Estimates from a network trained on simulations for real and hypothetical materials:

Formula  Symmetry  System  Theory  Remark  Result
Sr2MgSnO5  Cmc21, orthorhombic  -  ML-DFT (r2SCAN)  -  electronic contribution to the dielectric constant 3.58
glassy P2O5–Ga2O3 (92 mol% P2O5, 8 mol% Ga2O3)  -  -  ML-r²SCAN+rVV10  a learned potential made the glass  ΔE_form -2.23 eV atom⁻¹
Mn2(SO4)3  C2/c, monoclinic  -  ML-r²SCAN+U  -  predicted band gap 1.19 eV
SrMnInF7  C2/c, monoclinic  -  ML-r²SCAN+U  without LO-TO splitting  ω_max(Γ) 513 cm⁻¹
Bi2MnTe4  Fd-3m, cubic  -  ML-r²SCAN+rVV10  without LO-TO splitting  ω_max(Γ) 167 cm⁻¹
Ca12YTi3Co12  Amm2, orthorhombic  -  ML-r²SCAN, quasi-harmonic to first order  -  r2SCAN-calculated average linear thermal expansivity at T = 300 K 13.9 ppm/K
RaAlSi5O2N7  P1, triclinic  -  ML-DFT (r2SCAN)  -  CBM effective mass 0.47 m_0
ZnMgSe2  I-42d  Li on Mg's site  ML-r²SCAN with HSE06 band edges  further charges may be stable  acceptor ionization energy (−/0) 0.62 eV
Sr0.5Ba0.5TiO3/PbSn0.5Zr0.5O3 interface (substrate: KNbO3(001))  -  -  an ML model of a dielectric-dependent hybrid with spin–orbit coupling  this method failed a lab check  VBM of Ba0.5Sr0.5TiO3 relative to PbZr0.5Sn0.5O3 -0.37 eV
P-4m2 InGaP2(100) [zincblende (110)] on Fd-3m La2Hf2O7(110)  -  -  ML-r²SCAN+rVV10 with HSE06 band edges  -  VBM of InGaP2 relative to La2Hf2O7 2.74 eV
amorphous Y59Ge24Ti17 oxide  -  -  ML-DFT (r2SCAN)  a learned potential made the glass  energy of formation per atom -3.22 eV atom⁻¹
Ca3In4Ga8Cu3  Cmcm, orthorhombic  -  ML-DFT (r2SCAN)  -  shear modulus 34.7 GPa
Sr2Si  Pnma  Li on Sr's site, in the growth that favours it most  ML-r²SCAN with HSE06 band edges  further charges may be stable  formation energy (EF = Eg/2) 0.70 eV
largely disordered NiTa electrode on ZrO2  -  -  ML-DFT (r2SCAN)  a learned potential made the glass  unrelaxed work of separation 3.77 J/m^2
ordered Sn0.75Si0.25Te  Pm-3m, cubic  (1 0 0) facet  ML-r²SCAN+rVV10  -  surface energy σ 0.35 J/m^2
SrSc4In5  P4/mmm, tetragonal  -  ML-DFT (r2SCAN)  -  heat of formation -0.49 eV atom⁻¹
LuBi7Ti16O44  P1, triclinic  vacant lutetium site (VLu)  ML-hybrid DFT (HSE06)  further charges may be stable  donor level (0/+) above Ev 0.77 eV
NH4Cl  P4/nmm  (001) surface, from the bulk band edges  ML-hybrid DFT (HSE06)  -  ionization energy 7.73 eV
Sr4Ta2Ti2Al2In9Ga4  Amm2, orthorhombic  -  ML-DFT (r2SCAN)  -  unscreened plasma frequency 2.26 eV
CsMgScSe3  P-3m1, trigonal  -  ML-DD-r²SCANH with spin-orbit coupling  -  predicted band gap 3.04 eV
W2PTe2  R-3m, rhombohedral  -  ML-DFT-PBEsol  -  intrinsic resistivity at 300 K 43.8 μΩ·cm
SrCaZnP2  Cmc21, orthorhombic  substitutional lithium impurity at the zinc site (LiZn)  ML-hybrid DFT (HSE06)  further charges may be stable  acceptor ionization energy (−/0) 0.01 eV
glassy Al0.97La0.03O1.09N0.27  -  -  an ML model of a learned potential  -  density (d) 3.15 g/cc
glassy Si0.76Y0.24O1.69N0.13  -  -  ML-DFT (r2SCAN)  a learned potential made the glass  predicted band gap including tail states 4.15 eV